Machine-learning estimates, not calculations

1. germanium-I, As_Ge-O_Ge: ML-estimated HSE (remark: shallow levels aren't counted) (+/−) thermodynamic transition level above the valence band edge 0.49 eV
2. monoclinic zirconia in P21/c, monoclinic, Sb_Zr-Ti_Zr: ML-predicted HSE (remark: shallow levels aren't counted) (+/−) thermodynamic transition level above the valence band edge 3.54 eV